Properties predicted by machine learning.

We ran ML-r2SCAN+rVV10 on orthorhombic Cs2P3(001) on tetragonal copper gallium sulfide (110) (remark: this method failed a lab check) and found that its W_sep is 0.29 J/m².